Estimates from a network trained on simulations for real and hypothetical materials:

[ML-HSE06] amorphous As85Ta15 oxynitride with 22% N (remark: a learned potential made the glass): estimated Eg (with band tails) = 3.3 eV
[ML-HSE06] a-Si-Al-Sc-O-N (cation ratio Si:Al:Sc = 54:41:5, N/(N+O) = 0.07) (remark: a learned potential made the glass): estimated Eg (with band tails) = 4.9 eV
[ML-HSE06] a-Ga–Ge–Si–Se (13 at.% Ga, 24 at.% Ge, 6 at.% Si and 57 at.% Se) (remark: a learned potential made the glass): estimated gap without tail states = 2.2 eV
[ML-HSE06] amorphous Y49Sr26Ta25 oxide (remark: a learned potential made the glass): estimated Eg (with band tails) = 4.9 eV
[ML-HSE06] a-Si-Ta-Y-O-N (cation ratio Si:Ta:Y = 89:9:2, N/(N+O) = 0.39) (remark: a learned potential made the glass): estimated Eg (with band tails) = 3.5 eV
[ML-r2SCAN] a-TaSiMgOx (Ta:Si:Mg = 59:29:12) (remark: a learned potential made the glass): estimated Eg (with band tails) = 3.7 eV
[ML-r2SCAN] a-SiTaAlOx (Si:Ta:Al = 71:18:11) (remark: a learned potential made the glass): estimated Eg (with band tails) = 3.9 eV
[ML-HSE06] a-Ga–Si–As (19 at.% Ga, 45 at.% Si and 36 at.% As) (remark: a learned potential made the glass): estimated gap without tail states = 2.1 eV
[ML-HSE06] a-La-Mg-O-N (cation ratio La:Mg = 59:41, N/(N+O) = 0.4) (remark: a learned potential made the glass): estimated Eg (with band tails) = 2.9 eV
[ML-HSE06] amorphous As74Ta26 oxide (remark: a learned potential made the glass): estimated Eg (with band tails) = 4.5 eV
[ML-HSE06] a-Ge–As–S (18 at.% Ge, 40 at.% As and 42 at.% S) (remark: a learned potential made the glass): estimated gap without tail states = 2.2 eV
[ML-r2SCAN+D3] amorphous Ge21Ga43Te25S11 (remark: a learned potential made the glass): estimated gap without tail states = 1.4 eV